Rough figures, taken from calculations and perturbed at random

ordered Hf₀.₅Zr₀.₅O₂ (Pc, monoclinic), defect pair of a W atom occupying a Hf lattice site and a Mg atom occupying a Hf lattice site, ordered alloy structure
functional: approximate DFT-HSE06
remark: the host may rearrange around Mg_Hf–W_Hf(+3); the host may rearrange around Mg_Hf–W_Hf(+2)
triple donor level (3+/2+) above Ev: 0.9 eV

Hf1 O2 (Pca2₁, orthorhombic), Si atom occupying a Hf lattice site
functional: approximate DFT-HSE06
acceptor level (0/−) above Ev: 4.84 eV

hexagonal BN, defect pair of a Mg atom occupying a B lattice site and a Be atom occupying a B lattice site
functional: approximate DFT-HSE06
remark: Be_B–Mg_B(-1) has rearranged away from the named sites; Be_B–Mg_B(-2) has rearranged away from the named sites
double acceptor level (−/2−) above Ev: 2.6 eV

ZnTe (F-43m), Cl on Te's site next to P on Te's site
functional: approximate DFT-HSE06
remark: the host may rearrange around Cl_Te–P_Te(-2)
transition level (0/2−) above Ev: 1.97 eV

alpha-Al₂O₃, defect pair of a Hf atom occupying an Al lattice site and a C atom occupying an Al lattice site
functional: approximate DFT-HSE06
remark: C_Al–Hf_Al(-2) has rearranged away from the named sites; C_Al–Hf_Al(-3) has rearranged away from the named sites; the host may rearrange around C_Al–Hf_Al(-3)
triple acceptor level (2−/3−) above Ev: 6.06 eV

zinc-blende Si₀.₅Ge₀.₅ (F4̄3m, cubic), defect pair of interstitial F and a P atom occupying a Ge lattice site, ordered alloy structure
functional: approximate DFT-HSE06
remark: P_Ge–F_i(+2) can rearrange into a lower defect; at or just beyond a band edge in HSE06
transition level (2+/0) above Ev: -0.43 eV

Ga1 In1 O4 Zn1 (P2/m, monoclinic), defect pair of a W atom occupying an In lattice site and a Li atom occupying a Zn lattice site, ordered alloy structure
functional: approximate DFT-HSE06
double donor level (2+/+) above Ev: 2.91 eV

2H-MoS₂ (P6₃/mmc, hexagonal), interstitial H
functional: approximate DFT-HSE06
donor level (+/0) above Ev: 0.86 eV